# A fitted model's guesses for known or invented materials (not simulated directly)

According to ML-r2SCAN with HSE06 band edges, an interstitial magnesium atom in beryllium telluride (BeTe) (P6$_{3}$mc) (remark: further charges may be stable) has a transition level above valence band (+1/0) of 1.97 eV. At the ML model of a learned potential level, Ge-Te-Se-Sb glass (38 at.% Te, 10 at.% Se and 2 at.% Sb, balance Ge) shows a density of 5.26 g/cm³. According to ML-HSE, Ge-Se-S-Sb-Si glass (29 at.% Se, 18 at.% S, 11 at.% Sb and 8 at.% Si, balance Ge) (remark: a learned potential made the glass) has a predicted gap without tail states of 1.83 eV. According to ML-r2SCAN+U, FeNbO$_{2}$F$_{4}$ (P3m1) (remark: without LO-TO splitting) has a highest zone-center phonon of 897 cm⁻¹. At the ML-r²SCAN level, La$_{7}$Pt$_{3}$ (P6$_{3}$mc) shows a plasma frequency of 1.72 eV. According to ML-r2SCAN+rVV10, Si$_{19.5}$B$_{15.4}$La$_{2.6}$O$_{54.9}$N$_{7.5}$ glass (remark: a learned potential made the glass) has a Young's modulus of 59 GPa. According to ML-HSE, Cs$_{4}$Cd$_{2}$GaVS$_{8}$ (C2) has a predicted band gap of 2.36 eV. According to ML-HSE, a nitrogen-on-oxygen substitution in copper gallium oxide (CuGaO$_{2}$) (I$\bar{4}$2d) (remark: further charges may be stable) has a transition level above valence band (0/-1) of 0.95 eV.